Machine-learning estimates, not calculations

compound & symmetry & system & functional & remark & result \\
\hline
monoclinic hafnium(IV) oxide & - & defect pair of a vacant Hf site and substitutional Y on the Hf site (Va(Hf)–Y(Hf)) & surrogate HSE06 & shallow levels aren't counted & (0/−) thermodynamic transition level above the valence band edge 1.11 eV \\
monoclinic zirconium(IV) oxide & - & defect pair of the Cr interstitial and substitutional Ba on the Zr site (Cr(i)–Ba(Zr)) & estimated HSE06 & shallow levels aren't counted & (+/0) thermodynamic transition level above the valence band edge 2.41 eV \\
3C-carborundum & - & defect pair of substitutional Al on the Si site and substitutional Al on the Si site (Al(Si)–Al(Si)) & estimated HSE06 & shallow levels aren't counted & (−/2−) thermodynamic transition level above the valence band edge 0.88 eV \\
α-Al2O3 & R-3c & As on Al's site next to N on O's site & surrogate HSE06 & shallow levels aren't counted & (−/3−) thermodynamic transition level above the valence band edge 6.71 eV \\
HfZrO4 & Pc & Lu on Hf's site next to Na on Hf's site, an ordered alloy & estimated HSE06 & shallow levels aren't counted & (2−/4−) thermodynamic transition level above the valence band edge 1.79 eV \\
wurtzite aluminium nitride & - & defect pair of substitutional Mn on the Al site and substitutional Ag on the Al site (Mn(Al)–Ag(Al)) & ML-estimated HSE06 & shallow levels aren't counted & (0/−) thermodynamic transition level above the valence band edge 1.72 eV \\
bixbyite In2O3 & Ia-3 & Al on In's site next to Be on In's site & ML-estimated HSE06 & shallow levels aren't counted & (0/−) thermodynamic transition level above the valence band edge 1.33 eV \\